Zn₂Si₁₂IrPd₆Ru₃ in R3 / ML-r2SCAN / elastic constant C44 69.3 GPa
double perovskite Ca₂AlTaO₆ / ML-r2SCAN+U / elastic constant C44 122.8 GPa
NiTiWO₆ in P3̄1c / ML-r2SCAN+U / elastic constant C44 71.4 GPa
ZnNi₄Pd in Cmmm / ML-r2SCAN / elastic constant C44 111.3 GPa
La₂SrSi in P2₁/m / ML-r2SCAN / elastic constant C44 15.8 GPa
Cs2CuO2 in I4/mmm / ML-r2SCAN+U+rVV10 / elastic constant C44 6.7 GPa
SrPd₃Sb₂ in C2/m / ML-r2SCAN / elastic constant C44 30.0 GPa
Zr₂₀PbBi₁₁ in Amm2 / ML-r2SCAN / elastic constant C44 32.2 GPa
Ag₂Ga₁₃ in P1̄ / ML-r2SCAN / elastic constant C44 18.9 GPa
Li₂PdSi in F4̄3m / ML-r2SCAN / elastic constant C44 68.3 GPa
Ir₂₀AlB₁₄ in Fm3̄m / ML-r2SCAN / elastic constant C44 98.0 GPa
LiCa3RuO6 in R-3c / ML-r2SCAN / elastic constant C44 64.2 GPa
Y₂SnAs in R3̄m / ML-r2SCAN+rVV10 / elastic constant C44 50.8 GPa
CrMo in Pm3̄m / ML-r2SCAN / elastic constant C44 97.4 GPa
Yb₃Rh₃Pt₈ in Immm / ML-r2SCAN / elastic constant C44 73.3 GPa
Na₂Mn₃(HPO₃)₄ in R3̄m / ML-r2SCAN+U / elastic constant C44 24.8 GPa